Crystal & Space group & Theory & Remark & Top optical phonon [cm⁻¹] \\
\hline
RbGaSe$_3$ & P2$_1$/c & ML-r2SCAN+rVV10 & without LO-TO splitting & 305 \\
W$_2$Si$_3$As$_3$Se$_4$ & P$\bar{6}$ & ML-r²SCAN & without LO-TO splitting & 501 \\
VCr$_3$Si$_4$AsP$_3$ & P$\bar{4}$m2 & ML-r²SCAN & without LO-TO splitting & 471 \\
LaPO4 & P6222 & ML-r²SCAN & without LO-TO splitting & 1112 \\
CuFe2S4 & Fd-3m & ML-r²SCAN & without LO-TO splitting & 379 \\
NaMg$_2$RhH$_8$ & P$\bar{3}$m1 & ML-r²SCAN & without LO-TO splitting & 1986 \\
Hg$_2$W$_3$MoSe$_8$ & P$\bar{3}$m1 & ML-r2SCAN+rVV10 & without LO-TO splitting & 335 \\
Cu$_5$Al$_3$ & Pbam & ML-r²SCAN & without LO-TO splitting & 351 \\
Ni7MnO16 & P21212 & ML-r2SCAN+U & without LO-TO splitting & 730 \\
TlHfO(AsO$_4$) & Cm & ML-r²SCAN & without LO-TO splitting & 913 \\
Ba$_2$HfSe$_4$ & I4/mmm & ML-r2SCAN+rVV10 & without LO-TO splitting & 228 \\
Cu$_4$GeN$_{10}$ & R3m & ML-r²SCAN & without LO-TO splitting & 1850 \\
Sr$_7$Al$_{10}$CuAs$_2$Rh$_7$Se$_{30}$ & C2 & ML-r²SCAN & without LO-TO splitting & 420 \\
Cs$_2$HgBr$_4$ (cesium tetrabromomercurate(II)) & Pmn2$_1$ & ML-r2SCAN+rVV10 & without LO-TO splitting & 186 \\
CrBrCl$_2$ & Cmcm & ML-r2SCAN+rVV10 & without LO-TO splitting & 364 \\
Ba$_2$CaY$_2$Cu$_2$PtO$_{10}$ & C2/m & ML-r²SCAN & without LO-TO splitting & 642 \\